This document contains no calculations or measurements, only machine-learned estimates of what each named method would give. Some random noise has been added.

With ML-estimated r2SCAN, the separation energy per unit area (after relaxation, impurity kept on the side that minimizes the energy) for an interface holding 1.0e15 C atoms per square centimetre between indium(101) and hafnium monosilicide (111) (FeB structure) (remark: not checked against measurements) is 0.87 J/m^2.
The short answer is that the ML-estimated r2SCAN segregation energy (final minus initial energy as the dopant leaves the semiconductor interior for the best interface site) for one Ru atom in an interstitial position at the junction of nickel germanide and silicon(001) (remark: an idealized interface) is about -1.97 eV.
As for the complex formed by a silicon substitutional on oxygen and the vanadium interstitial in monoclinic HfO2, the E_bind for neutral defects (positive if bound) with ML-estimated HSE06 comes out at about 2.5 eV.
For Ag(Ge)-Br(Ge) in zinc-blende Si0.5Ge0.5 (ordered alloy phase), the E_bind (neutral defects, > 0 is attractive) expected from ML-estimated HSE06 is 2.1 eV.
The entry for an interface holding an amount of H equivalent to 0.88 ML between Al$_3$Sc(111) and Zr-terminated zirconium diboride (0001) (aluminium diboride structure) (remark: this method has passed no lab check, and failed one on pairs that react) records the ML-estimated r2SCAN+rVV10 work of separation after relaxation as 1.65 J/m^2.
Next is a substitutional Sn atom at the plane of contact between Ir$_2$Si and silicon(111) (remark: an idealized interface), where ML-estimated r2SCAN puts the interface segregation energy at about -0.5 eV.
The binding energy (positive if they attract) (between neutral defects) that ML-estimated HSE06 assigns to a Sn–Mg defect pair (Sn_Si–Mg_Si) in zincblende Si0.5Ge0.5 (alloy in an ordered configuration) is 0.22 eV.
Checked the ML-estimated HSE06 association energy (neutral defects, energy released on pairing) for a complex of a missing B atom and a N self-interstitial in zincblende boron nitride and got 6.5 eV.
The ML-estimated HSE06 data give the association energy (> 0 is attractive) for neutral defects for interstitial Al next to interstitial Au in zinc-blende ZnS (F-43m) as 2.55 eV.
For the dopant segregation energy (best interface site relative to the semiconductor interior, negative if the interface is preferred) for substitutional Te at an interface site in the nickel disilicide (fluorite type)/germanium(111) stack (remark: an idealized interface), the ML-estimated r2SCAN value is about -1.82 eV.
The ML-estimated r2SCAN bulk-to-interface transfer energy (dopant energy at the best interface site minus that in the semiconductor) for interstitial Ti at the interface that germanium(110) forms with TaRh$_3$ (remark: an idealized interface) is about -3.0 eV.
Checked the ML-estimated HSE06 incremental binding energy (separate cluster and interstitial minus the combined complex, all neutral) for the complex formed when the Co_i defect joins the vacancy-centred SV cluster in Si and got 4.0 eV.
Within ML-estimated r2SCAN, the interfacial segregation energy for an extra Zn atom between lattice sites at the buried interface of platinum-covered silicon(001) (remark: an idealized interface) comes to -2.7 eV.
[ML-estimated HSE06] The cluster binding energy (isolated neutral vacancy and dopants minus the neutral cluster) for a vacancy decorated with one B and one Zn on adjacent substitutional sites in Si (silicon) is 2.89 eV.
